Surrogate-model predictions

When Im-3m K(100) on R-3m MoB2(10-14) is calculated with estimated r2SCAN+rVV10, the ideal work of separation is 1.31 J/m2. When I4/mmm Pt2Si(100) on P-3m1 PtSe2(0001) is calculated with estimated r2SCAN+rVV10, the ideal work of separation is 1 J/m2. When tetragonal AlInP2(001) [zincblende (100)]/tetragonal BaTiO3(100) is calculated with estimated r2SCAN+rVV10, the ideal work of separation is 1.21 J/m2. We ran estimated r2SCAN+rVV10 on P6/mmm TaB2(10-11) on Cmcm V2B3(010) and found that its ideal work of separation is 4.47 J/m2. We ran estimated r2SCAN+rVV10 on orthorhombic NiSi(011)/tetragonal In(001) and found that its ideal work of separation is 1.7 J/m2. When cubic NiSi2(111)/tetragonal RbAgO(110) is calculated with estimated r2SCAN+rVV10 (remark: this method failed a lab check: work of separation), the ideal work of separation is 0.53 J/m2. When cubic Al(100)/cubic SrZrO3(100) is calculated with estimated r2SCAN+rVV10 (remark: this method failed a lab check: work of separation), the ideal work of separation is 1.41 J/m2. We ran estimated r2SCAN+rVV10 on tetragonal HfH2(101)/orthorhombic LaOS(110) (remark: this method failed a lab check: work of separation) and found that its ideal work of separation is 1.08 J/m2. When rhombohedral InBO3(10-14)/tetragonal PtS(112) is calculated with estimated r2SCAN+rVV10, the ideal work of separation is 1.63 J/m2. We ran estimated r2SCAN+rVV10 on rhombohedral KLaO2(10-14)/cubic SrTiO3(110) and found that its ideal work of separation is 0.63 J/m2. When P-3m1 PtSe2(0001) on Fm-3m Co2FeSi(110) is calculated with estimated r2SCAN+rVV10, the ideal work of separation is 1.44 J/m2. We ran estimated r2SCAN+rVV10 on cubic SrTl(110)/rhombohedral PtTe(0001) and found that its ideal work of separation is 1.17 J/m2. When Pm-3m HfRu(100) on Pm-3m ErMg(100) is calculated with estimated r2SCAN+rVV10, the ideal work of separation is 3.76 J/m2. When trigonal Sc2C(0001)/cubic CoSi2(111) is calculated with estimated r2SCAN+rVV10, the ideal work of separation is 3.43 J/m2. When Im-3m Na(110) on R3m KBrO3(11-20) is calculated with estimated r2SCAN+rVV10 (remark: this method failed a lab check: work of separation), the ideal work of separation is 0.86 J/m2. We ran estimated r2SCAN+rVV10 on hexagonal WC(10-10)/tetragonal FePt(101) and found that its ideal work of separation is 3.78 J/m2.